These calculated values have been blurred a little, so none is exact

* α-quartz SiO2, complex formed by a Si vacancy and a Li interstitial: approximate HSE (remark: the atom fills the vacancy; v_Si–Li_i(-3) may not be converged; v_Si(-4) may not be converged; the host may rearrange around Li_i(-1)) pairing energy for n-type limit, EF = Ec (positive means attraction) 3.64 eV
* ZnGaInO4 (#10), complex formed by substitutional Sn on the In site and substitutional W on the In site, ordered arrangement of the alloy atoms: approximate HSE triple donor level (3+/2+) below Ec 0.97 eV
* CaF2 (Fm-3m), Na on Ca's site next to Na on Ca's site: approximate HSE pairing energy for EF = Ev + Eg/2 (positive means attraction) -0.33 eV
* GaN, complex formed by substitutional S on the N site and substitutional S on the N site: approximate HSE pairing energy for neutral pair from neutral constituents (positive means attraction) 0.17 eV
* AlAs, S hopping between interstitial positions, -2 charge state: approximate r²SCAN migration barrier in all three dimensions 1.03 eV
* bixbyite Y2O3, diffusion of O-site C via O vacancies, -2 charge state: approximate r²SCAN (remark: At the highest saddle the closed shell isn't the lowest electronic state) migration barrier in all three dimensions 2.61 eV
* Si, complex formed by a substitutional Se atom and a substitutional Se atom: approximate HSE pairing energy for Se_Si[0] + Se_Si[1+] ⇌ (Se_Si–Se_Si)[1+] (positive means attraction) 1.9 eV
* ZnO, Ta hopping between interstitial positions, +5 charge state: approximate HSE (remark: In r2SCAN a form with the displaced host atom further from the guest, or the host further rearranged, lies up to 0.8 eV below the lowest compact form) barrier to migration along the (0 0 1) plane 1.26 eV
* MgO (Fm-3m), Ga on Mg's site next to interstitial H: approximate HSE pairing energy for neutral pair from neutral constituents (positive means attraction) 2.7 eV
* polar orthorhombic HfO2 (#29), complex formed by substitutional Si on the Hf site and substitutional Ta on the Hf site: approximate HSE double donor level (2+/1+) above Ev 0.69 eV
* wurtzite BeO, complex formed by substitutional Li on the Be site and a Be vacancy: approximate HSE (remark: Li_Be–v_Be(+2) can rearrange into a lower defect; the host may rearrange around Li_Be–v_Be(+2); Li_Be–v_Be can rearrange into a lower defect) pairing energy for Li_Be[1+] + V_Be[1+] ⇌ (Li_Be–V_Be)[2+] (positive means attraction) 0.37 eV
* rutile SnO2 (#136), complex formed by substitutional Zn on the Sn site and substitutional Zn on the Sn site: approximate HSE (remark: Zn_Sn–Zn_Sn(-4) may not be converged) pairing energy for n-type limit, EF = Ec (positive means attraction) -1.43 eV
* 2H-WS2, complex formed by substitutional O on the S site and a S vacancy: approximate HSE acceptor level (0/1-) above Ev 0.94 eV
* rhombohedral AlLaO3, As hopping between interstitial positions, -1 charge state: approximate r²SCAN (remark: r2SCAN's barrier changed by -0.35 eV from the smaller supercell to the larger, so it may not be converged in the cell's size) migration barrier in all three dimensions 1.07 eV
* ZnS (F-43m), Br migration by the interstitial mechanism, zinc-blende, charge -1: approximate r²SCAN migration barrier in all three dimensions 0.13 eV
* corundum (Al2O3), complex formed by substitutional Ca on the Al site and substitutional Ge on the Al site: approximate HSE (remark: some electrons of Ca_Al–Ge_Al(-3) may be the host's own) triple acceptor level (2-/3-) above Ev 8.17 eV
* zinc-blende SiGe (F-43m), B on Si's site next to Sb on Si's site, an ordered alloy: approximate HSE (remark: B_Si(-1) can rearrange into a lower defect) pairing energy for neutral pair from neutral constituents (positive means attraction) 1.7 eV
* sinoite (Si2N2O), complex formed by substitutional B on the Si site and substitutional B on the Si site: approximate HSE (remark: the host may rearrange around B_Si–B_Si(+1); the host may rearrange around B_Si–B_Si(0)) donor level (1+/0) above Ev 0.96 eV
* hexagonal La2O3, complex formed by substitutional N on the O site and substitutional Y on the La site: approximate HSE (remark: the host may rearrange around N_O–Y_La(+3); the host may rearrange around N_O(+3); N_O(+3) may not be converged) pairing energy for N_O[3+] + Y_La[0] ⇌ (N_O–Y_La)[3+] (positive means attraction) 0.22 eV
* GaAs, complex formed by antisite Ga on the As sublattice and a Li interstitial: approximate HSE pairing energy for neutral pair from neutral constituents (positive means attraction) 1.39 eV
* AlN, complex formed by substitutional O on the N site and substitutional Si on the Al site: approximate HSE pairing energy for O_N[1-] + Si_Al[1+] + e⁻ ⇌ (O_N–Si_Al)[1-] (positive means attraction) 2.04 eV
* bulk 2H-WSe2, Ca hopping between interstitial positions, +2 charge state: approximate r²SCAN (remark: r2SCAN's barrier changed by -0.26 eV from the smaller supercell to the larger, so it may not be converged in the cell's size) barrier to migration along the (0 0 1) plane 1.67 eV
* BAs (F-43m), K migration by the interstitial mechanism, zinc-blende, charge +1: approximate HSE migration barrier in all three dimensions 1.39 eV
* β-Ga2O3 (C2/m), Ca on Ga's site next to Mg on Ga's site: approximate HSE (remark: the host may rearrange around Ca_Ga–Mg_Ga(+1)) donor level (1+/0) above Ev 0.61 eV